Machine-learning estimates, not calculations

Calculations on a titanium monosilicide (001)/copper diselenide (001) junction with ML-r²SCAN+rVV10 yield a work of separation per unit area of 2.1 J/m^2. Calculations on a Mo$_3$Ge(111)/dititanium nitride (110) junction with ML-r²SCAN+rVV10 yield a work of separation per unit area of 4.7 J/m^2. Calculations on a Zr$_3$Te(100)/platinum(100) junction with ML-r²SCAN+rVV10 yield a work of separation per unit area of 4.8 J/m^2. With ML-r²SCAN+rVV10, we obtain for a silver subfluoride (10$\bar{1}$0)/BaAg$_5$(10$\bar{1}$0) junction a work of separation per unit area of 2.4 J/m^2. Calculations on a tin sesquisulfide (001)/hexaindium heptasulfide (100) junction with ML-r²SCAN+rVV10 yield a work of separation per unit area of 0.5 J/m^2. Calculations on R-3m RbErO2(10-14) on P21/m TiS3(001) with ML-r²SCAN+rVV10 yield a work of separation per unit area of 0.5 J/m^2. With ML-r²SCAN+rVV10, we obtain for Fm-3m TiC(100) on Pnma LaGaO3(100) (remark: this method failed a lab check: work of separation) a work of separation per unit area of 1.4 J/m^2. Calculations on a tantalum diboride (0001)/zirconium monosilicide (111) junction with ML-r²SCAN+rVV10 yield a work of separation per unit area of 4.3 J/m^2. Calculations on a Pd$_3$S(001)/Ti$_2$InN(0001) junction with ML-r²SCAN+rVV10 yield a work of separation per unit area of 4.4 J/m^2. Calculations on a neodymium(0001)/nickel antimonide (10$\bar{1}$0) junction with ML-r²SCAN+rVV10 yield a work of separation per unit area of 2.5 J/m^2. With ML-r²SCAN+rVV10, we obtain for a cubic lead titanate (100)/Cu$_2$CdSiTe$_4$(001) junction a work of separation per unit area of 0.6 J/m^2. Calculations on P63/m Nb3Te4(10-10) on Pm-3m LaPd3(110) with ML-r²SCAN+rVV10 yield a work of separation per unit area of 1.9 J/m^2. Calculations on Zr(0001) on Si3N4(0001) (α-silicon nitride structure) with ML-r²SCAN+rVV10 (remark: this method failed its lab check) yield an interface separation energy of 3.3 J/m^2. With ML-r²SCAN+rVV10, we obtain for a SrMg$_2$Sb$_2$(0001)/manganese telluride (0001) junction a work of separation per unit area of 0.5 J/m^2. Calculations on a film of lead(111) on Ti-terminated Ti$_2$SC(0001) with ML-r²SCAN+rVV10 (remark: this method has passed no lab check, and failed one on pairs that react) yield an interface separation energy of 2.6 J/m^2. With ML-r²SCAN+rVV10, we obtain for a rhodium(111)/SrMg$_2$N$_2$(10$\bar{1}$1) junction (remark: this method failed a lab check: work of separation) a work of separation per unit area of 1.8 J/m^2.